Estimated by a model fitted to DFT

monoclinic HfO$_{2}$, (Sn$_{Hf}$–P$_{O}$) defect complex by ML-HSE06 => E$_{b}$ ((P$_{O}$–Sn$_{Hf}$)$^{1-}$ formed from P$_{O}^{1-}$ + Sn$_{Hf}^{0}$, energy cost of separating the pair) 0.83 eV